| Crystal | Space group | Case | Functional | Remark | Result |
|---|---|---|---|---|---|
| Ga<sub>5</sub>FeNiPd<sub>6</sub> intermetallic | #123 | - | ML-DFT-HSE06 | - | estimated E<sub>gap</sub> 0.00 eV |
| TePt<sub>6</sub>C<sub>4</sub> | #193 | C/Te site exchange, charge: 0 | ML-DFT-r2SCAN | - | close anti-site pair energy 3.76 eV |
| single-layer bismuth selenide/antimony(0001) | - | - | ML-r2SCAN+rVV10 | - | rigid work of separation 0.29 J/m2 |
| MgGeSb2 | I-42d | Ca on Ge's site | ML-r2SCAN+rVV10 with HSE06 band edges | further charges may be stable | (-1/0) defect level above the top of the valence band 0.15 eV |
| In<sub>12</sub>Sb<sub>4</sub>Te<sub>3</sub>Se<sub>9</sub> | #38 | - | ML-r2SCAN+rVV10 | - | effective mass of electrons 0.145 mₑ |
| Y3Au3Bi4 | R3m | (10-11) surface | ML-DFT-r2SCAN | - | E<sub>vac</sub> − E<sub>F</sub> 4.12 eV |
| FeGa<sub>3</sub> (iron trigallide) | #136 | substitutional Si impurity at the Ga site | ML-r2SCAN with HSE06 band edges | further charges may be stable | (0/+1) defect level above the top of the valence band 0.86 eV |
| melt-quenched amorphous Si<sub>0.78</sub>Y<sub>0.22</sub>O<sub>1.89</sub> | - | - | an ML model of a learned potential | - | mass density ρ<sub>m</sub> 2.81 g/cm3 |
| bismuth zirconium oxide (Bi<sub>4</sub>Zr<sub>3</sub>O<sub>12</sub>) | #7 | vacant Bi site, at the defect's most favorable μ limit | ML-r2SCAN with HSE06 band edges | further charges may be stable | E<sub>form</sub> (E<sub>F</sub> at midgap) 0.49 eV |
| calcium bismuth selenide (CaBi<sub>2</sub>Se<sub>4</sub>) | #6 | (010) slab | ML-r2SCAN+rVV10 | - | specific surface energy 0.61 J/m2 |
| amorphous Fe65P19Si16 | - | - | ML-DFT-r2SCAN | a learned potential made the glass | energy of formation ΔE<sub>f</sub> -0.15 eV per atom |
| a-Fe<sub>0.76</sub>Mo<sub>0.06</sub>B<sub>0.18</sub> | - | - | ML-DFT-r2SCAN | a learned potential made the glass | material density 7.60 g/cm3 |
| zirconium palladium antimonide (Zr<sub>6</sub>PdSb<sub>2</sub>) | #189 | - | an ML model of the bands' velocities (r2SCAN, with PBEsol's spin-orbit correction) | - | r2SCAN plasma frequency 3.12 eV |
| amorphous Zr<sub>0.7</sub>Sc<sub>0.3</sub>O<sub>1.35</sub>N<sub>0.34</sub>/gallium nitride | - | - | ML-r2SCAN with hybrid band edges | a learned potential made the glass; this method failed a lab check | conduction band offset (Zr<sub>0.7</sub>Sc<sub>0.3</sub>O<sub>1.35</sub>N<sub>0.34</sub> relative to GaN) 0.94 eV |
| palladium(II) selenide (001) deposited on indium phosphide (100), lattice match 2 | - | - | ML-r2SCAN+rVV10 with HSE06 band edges | - | hole barrier from PdSe into InP -0.06 eV |
| C<sub>12</sub>H<sub>16</sub>OSi | #4 | - | ML-r2SCAN+rVV10 | - | E<sub>form</sub> -0.15 eV per atom |